Output of a DFT surrogate for real and hypothetical materials (not calculations):

| Formula | Functional | Remark | Electron barrier [eV] |
|---|---|---|---|
| Sn4As3 on InAlP2(001) | ML-r²SCAN with HSE06 band edges | this method failed a lab check | 1.12 |
| La2Ni3 on BeTe(001) | ML-r²SCAN with HSE06 band edges | this method failed a lab check | 1.17 |
| LaGa2/GaN(000-1) interface | ML-r²SCAN with HSE06 band edges | this method failed a lab check | 1.02 |
| HfPt3/Ge(111) interface | ML-r²SCAN with HSE06 band edges | this method failed a lab check | 0.66 |
| Ni2B/ZnTe(001) interface | ML-r²SCAN with HSE06 band edges | this method failed a lab check | 1.35 |
| PtAl2/ZnO(0001) interface | ML-r²SCAN with HSE06 band edges | this method failed a lab check | -0.84 |
| VCoSi/Ga2AsP(001) interface | ML-r²SCAN with HSE06 band edges | this method failed a lab check | 1.10 |
| Mg2Au/Si(100) interface, with interfacial Cl | ML-r²SCAN with HSE06 band edges | this method failed a lab check | 0.50 |
| Mo3Os on AlGaAs2(110) | ML-r²SCAN with HSE06 band edges | this method failed a lab check | 0.74 |
| Zr5Ge3/c-BN(001) interface | ML-r²SCAN with HSE06 band edges | this method failed a lab check | 3.18 |
| TaIr on O-terminated diamond(001) | ML-r²SCAN with HSE06 band edges | this method failed a lab check | 3.27 |
| Yb3Si5/diamond(110) interface | ML-r²SCAN with HSE06 band edges | this method failed a lab check | 4.23 |
| TaV2/InGaP2(001) interface | ML-r²SCAN with HSE06 band edges | this method failed a lab check | 0.84 |
| Li/ZnO(0001) interface | ML-r²SCAN with HSE06 band edges | this method failed a lab check | -0.42 |
| Hf2Si on AlGaN2(000-1) | ML-r²SCAN with HSE06 band edges | this method failed a lab check | 1.54 |
| Nb5Si3/CdS(0001) interface | ML-r²SCAN with HSE06 band edges | this method failed a lab check | -0.18 |
| TaNi2Ga/SiGe(100) interface | ML-r²SCAN with HSE06 band edges | this method failed a lab check | 0.63 |
| CaPb3/4H-SiC(0001) interface | ML-r²SCAN with HSE06 band edges | this method failed a lab check | 1.44 |
| HfZn2 on Si(001), with segregated Se | ML-r²SCAN with HSE06 band edges | this method failed a lab check | 0.25 |
| LaPt2/SiGe(110) interface | ML-r²SCAN with HSE06 band edges | this method failed a lab check | 0.73 |
| Ti2In5/InAs(100) interface | ML-r²SCAN with HSE06 band edges | this method failed a lab check | -0.43 |
| Ni2In on β-Ga2O3(100) | ML-r²SCAN with HSE06 band edges | this method failed a lab check | 0.38 |
| ScIr2/AlGaN2(10-10) interface | ML-r²SCAN with HSE06 band edges | this method failed a lab check | 2.24 |
| HfN on Si(111), with segregated Ca | ML-r²SCAN with HSE06 band edges | this method failed a lab check | 0.46 |
| V2C/ZnTe(001) interface | ML-r²SCAN with HSE06 band edges | this method failed a lab check | 1.28 |
| V2AlC/SiGe(110) interface | ML-r²SCAN with HSE06 band edges | this method failed a lab check | 0.55 |
| WB2 on InAlP2(110) | ML-r²SCAN with HSE06 band edges | this method failed a lab check | 0.89 |
| LaZn/β-Ga2O3(100) interface | ML-r²SCAN with HSE06 band edges | this method failed a lab check | 0.04 |
| Zr2Ni/diamond(100) interface | ML-r²SCAN with HSE06 band edges | this method failed a lab check | 4.04 |
| YNi/InP(110) interface | ML-r²SCAN with HSE06 band edges | this method failed a lab check | 0.18 |
| InBi/Si(110) interface, with interfacial In | ML-r²SCAN with HSE06 band edges | this method failed a lab check | 0.71 |
| Nb3Sb/3C-SiC(100) interface | ML-r²SCAN with HSE06 band edges | this method failed a lab check | 0.40 |